Predictions of a model fitted to DFT for materials that may not exist (not first-principles results)

## Zr₂Pd₂Ag (P3̄)
ML-DFT-r2SCAN results
Drude plasma energy ħΩ_p: 2.98 eV

## LiScSi₂O₆ (Imm2)
ML-r2SCAN+D4 results
shear modulus of elasticity: 60 GPa

## PrNiBi₂ (R3m)
ML-DFT-r2SCAN results
shear modulus of elasticity: 27.6 GPa

## ZnSb2O4 (C2)
ML-r2SCAN+rVV10 results
formation enthalpy: -1.49 eV per atom

## Ti₂Ni₂AuS₆ (Cmmm)
ML-DFT-r2SCAN results
Drude plasma energy ħΩ_p: 1.60 eV

## CsRbZn2Sb2 (P-3m1)
ML-DFT-HSE06 results
high-frequency dielectric constant ε∞: 8.00

## Mo5O12 (R-3c), (11-20) surface, from the bulk band edges
ML-DFT-HSE06 results
IP: 7.11 eV

## ordered Cd₀.₅Zn₀.₅S (P4̄m2), (1 1 2) surface
an ML model of the study of adsorption in HSE06+D4 (starting from r2SCAN+rVV10's structures) results
HSE06-D4 adsorption energy of CO: -0.42 eV

## Mn₆AlZnN₂ (P4/mmm)
ML-DFT-r2SCAN results
B0: 119 GPa

## FrRbPa₂O₆ (R3m), O self-interstitial (Oᵢ)
ML-r2SCAN with HSE06 band edges results
remark: further charges may be stable
charge-state transition level (0/-) referenced to the VBM: 1.86 eV

## amorphous Hf65Ni35 oxynitride with 5% N
ML-r2SCAN+rVV10 results
remark: a learned potential made the glass
energy of formation: -3.13 eV per atom

## Ba₄FeAl₂O₉ (P321)
ML-r2SCAN+U results
shear modulus of elasticity: 46.8 GPa